# Approximate values from a learned model for possibly hypothetical materials

crystal, space group, case, functional, remark, result
HfCu2Au2Se4, C2/m, -, ML-HSE06, -, predicted band gap 0.48 eV
Ca3HfZr2N6, C2/m, -, ML-r2SCAN, without LO-TO splitting, highest zone-center phonon frequency 636 cm-1
CsCdSb, P4/nmm, Sm-for-Cd substitution, ML-HSE06, further charges may be stable; 4f levels left out, transition level above valence band (+1/0) 0.45 eV
LiInCl4, C2/m, -, ML-HSE06, -, predicted band gap 4.50 eV
ScAu8, I4/mmm, -, ML-r2SCAN, -, bulk modulus 144 GPa
KAcW2O8, C2/c, -, ML-r2SCAN, -, electronic permittivity by r2SCAN 3.82
CsRb3Cu2As2, Pm, -, ML-r²SCAN+rVV10, -, shear modulus 9.3 GPa
"LaScO3/La0.5Bi0.5GaO3 heterojunction, (001) orientation, at the in-plane lattice constant of PbHfO3", -, -, an ML model of a dielectric-dependent hybrid+SOC, this method failed a lab check, hole barrier from the first layer into the second -0.59 eV
NaP, P212121, Se-for-P substitution, ML-HSE06, further charges may be stable, transition level above valence band (0/-1) 1.05 eV
"Zn0.1875Cd0.125Mg0.6875S/Zn0.5625Cd0.4375S0.5625Te0.4375 heterojunction, (001) orientation, at the in-plane lattice constant of Zn0.3125Mg0.6875Se", -, -, ML-HSE06+SOC, this method failed a lab check, hole barrier from the first layer into the second -1.49 eV
ordered Te2Sn0.5Ge0.5, P21/c, -, ML-HSE06, -, predicted band gap 0.45 eV
BeCuSiHgTe4, C2/m, -, ML-r2SCAN, -, electronic permittivity 9.9
Pm-3m FeNi3(111) on R-3m Bi4Te3(10-11), -, -, ML-r²SCAN+rVV10, this method failed a lab check, work of separation 1.93 J/m²
a-Si33.6Ba2.4Al2B2O28.8N31.2, -, -, ML-r2SCAN, a learned potential made the glass, static dielectric constant 7.07
β-Al1.25Ga0.75O3/β-Al1.5In0.5O3 on β-Al1.5Ga0.5O3(010), -, -, an ML model of a dielectric-dependent hybrid+SOC, this method failed a lab check, hole barrier from the first layer into the second 0.13 eV
"amorphous nickel-cobalt-phosphorus (30 at.% Ni, 11 at.% Co and 59 at.% P)", -, -, ML-r2SCAN, a learned potential made the glass, formation energy -0.22 eV/atom
(1 0 -1) NiSiB2O6 surface, C2/c, from the bulk band edges, ML-HSE06, -, ionization energy 8.65 eV
amorphous SiO2/HfO2 with a dipole layer of Ac oxide (3.6×10¹⁴ cations/cm²), -, -, ML-r2SCAN, a learned potential made the glass; this method failed a lab check; the HfO2 is largely crystalline, threshold shift -0.599 V
amorphous Si0.8Zr0.2O2 on GaN, -, -, ML-r²SCAN with hybrid band edges, a learned potential made the glass; this method failed a lab check, electron barrier 3.50 eV
a-Mg44.5La4.4O51.1, -, -, ML-r2SCAN, a learned potential made the glass, static dielectric constant 12.0
Pb3O4F2, C2/m, -, ML-r²SCAN+U, -, formation energy -1.42 eV/atom
CuGa2Se4, Cmcm, -, ML-r2SCAN, -, phonon-limited resistivity at 300 K 78 μΩ cm
PtAg, R-3m, "Ag and Pt on each other's sites, charge: 0", ML-r2SCAN, -, energy to exchange two nearby atoms 0.27 eV
YPa2BiO8, P21/c, -, "ML-r²SCAN, quasi-harmonic to first order", -, mean linear thermal expansion at 300 K by r2SCAN 7.9 10⁻⁶/K